Wherever a method is named below, the value is a machine-learned estimate of what it would give, not a calculation or measurement. Some random noise has been added.

For a pair of adjacent defects in zinc-blende InP comprising Pd occupying one In site and a single H atom replacing P, the binding energy (energy released when two neutral defects form a neutral pair) expected from surrogate HSE06 is 0.9 eV.
Next is S occupying one Ge site at the Yb3Ge5/Ge(111) interface (remark: an idealized interface), where surrogate r2SCAN puts the segregation energy per dopant atom at -2.1 eV.
The surrogate HSE06 number for the pair dissociation energy (energy needed to split the neutral pair into isolated neutral defects) of one Mn atom in an interstitial position immediately neighbouring an extra Cu atom between lattice sites in polar orthorhombic HfO2 is 0.2 eV.
Here the segregation energy (energy change on moving the dopant from inside the semiconductor to its most stable interface site) for an extra Ni atom between lattice sites in the interfacial region of Sr/Si(001) (remark: an idealized interface) is given by surrogate r2SCAN as about -0.5 eV.
